Machine-learning estimates, not calculations

Formula & Theory & Remark & Work of separation per unit area [J/m²] \\
\hline
CsCl-type TbMg(110)/palmierite-type Sr3V2O8(01-12) & ML-r2SCAN+rVV10 & this method failed a lab check: work of separation & 1.37 \\
tetragonal Nb5Te4(110)/cubic Nb3Sn(100) & ML-r2SCAN+rVV10 & - & 1.79 \\
cubic LaPb3(111)/orthorhombic SrGa2Te4(110) & ML-r2SCAN+rVV10 & this method failed a lab check: work of separation & 0.84 \\
Fm-3m Na2Te(111) on P42/ncm AuI(001) & ML-r2SCAN+rVV10 & - & 0.25 \\